Output of a DFT surrogate (not calculations)

HfSi2 on a diamond (111) substrate by ML-r2SCAN with HSE06 band edges (remark: this method failed a lab check) => Schottky barrier height for electrons 3.98 eV
Fm-3m Na2S(110) on P-4m2 AlGaAs2(100) [zincblende (110)] by ML-r2SCAN+rVV10 with HSE06 band edges => valence band discontinuity ΔE_v (positive if higher in Na2S) -2.36 eV